ML gallium(II) sulfide/titanium nitride (100) by ML-r2SCAN+rVV10 with HSE06 band edges (remark: this method failed a lab check) -> n-SBH 0.23 eV
film of hafnium carbide (100) [Fm3̄m] on Zn₂PN₃(100) [Cmc2₁] by ML-r2SCAN+rVV10 (remark: this method failed a lab check) -> work of separation W_sep 1.42 J m-2
ML phosphorene/zirconium ditelluride by ML-r2SCAN+rVV10 with HSE06 band edges (remark: this method failed a lab check) -> n-SBH 1.08 eV
Ge₂Se₅ in P2/c by ML-r²SCAN -> ε∞ (r2SCAN) 6.55
film of tantalum(110) [Im3̄m] on magnesium oxide (100) [Fm3̄m] by ML-r2SCAN+rVV10 (remark: this method failed a lab check) -> work of separation W_sep 0.91 J m-2
(105) Sc₃NbN₄ surface in I4/mmm by ML-r²SCAN -> E_vac − EF 2.33 eV
(110) Au₅La₆As₆ surface in Im3̄m by an ML model of the study of adsorption in HSE06 (starting from r2SCAN+rVV10's structures) -> C adsorption energy (HSE06) 3.17 eV
Al₀.₉₃₇₅Ga₀.₀₆₂₅Sb/indium phosphide heterojunction, pseudomorphic on InP(001) by ML-HSE06+SOC (remark: this method failed a lab check) -> valence band step from InP to Al₀.₉₃₇₅Ga₀.₀₆₂₅Sb 0.93 eV
thoreaulite (SnTa₂O₆), O diffusion via vacancies, ion charge: -2, path: the easiest by ML-HSE06 on a learned potential's paths -> migration energy 1.07 eV
In₂₉.₆Nb₇.₄O₆₃ glass by ML-r2SCAN+rVV10 (remark: a learned potential made the glass) -> mass density (ρ) 6.45 g/cm³
(101) scandium(III) telluride surface in Fddd by ML-r2SCAN+rVV10 -> γ_surf 0.54 J m-2
YVN₂ in P6₃/mmc, neutral Vac_Y defect, Y-rich by ML-r²SCAN -> energy of formation 3.28 eV
Ti₁₄.₂Nb₇.₄La₇.₄Pb₆.₄O₆₄.₅ glass by ML-r²SCAN (remark: a learned potential made the glass) -> static dielectric constant ε0 26.2
(102) Tl₂AlCl₉ surface in P4/nmm by ML-r2SCAN+D4 -> γ_surf 0.10 J m-2
Bi₂ZrS₅ in Cmcm, Ga_Zr defect by ML-r2SCAN+rVV10 with HSE06 band edges (remark: further charges may be stable) -> charge-state transition level (+/0) referenced to the VBM 0.33 eV
Al₁₅.₃Si₁₄.₁La₈.₈O₅₆.₉N₄.₉ glass by ML-HSE06 (remark: a learned potential made the glass) -> estimated Eg including tail states 4.84 eV
film of zinc diphosphide (001) [P4₃2₁2] on Ba₂PCl(0001) [R3̄m] by ML-r2SCAN+rVV10 (remark: this method failed a lab check) -> work of separation W_sep 0.42 J m-2
BaIn₂O₄ in Fd3̄m, V_O defect by ML-HSE06 (remark: further charges may be stable) -> charge-state transition level (+/0) referenced to the VBM 2.64 eV
YRh₃C in Pm3̄m by ML-r2SCAN+rVV10 -> estimated band gap Eg 0.00 eV
MnCr6Pd6 in R-3m by ML-r²SCAN -> G-modulus 66 GPa
Ba₄LiMnSi₂H₁₈ in Fm3̄m by ML-r²SCAN -> electron effective mass m* 1.13 m₀
(101) TlSiTaS₅ surface in P1̄, from the bulk band edges by ML-r²SCAN -> ionization energy 6.05 eV
amorphous Sr57Si28Ta15 oxide by ML-r2SCAN+rVV10 (remark: a learned potential made the glass) -> mass density (ρ) 4.69 g/cm³
bcc chromium, single calcium impurity atom by ML-r²SCAN -> solution energy E_sol (elemental solute reference) 3.74 eV